Estimated by a model fitted to DFT

Task: estimate the ML-HSE06 result for the Lu-on-Ce substitution adjacent to a single Ca atom replacing Ce in fluorite CeO2.
Answer: stabilization energy of the pair in Ca_Ce(+1) + Lu_Ce(-1) → Ca_Ce–Lu_Ce(0) 0.78 eV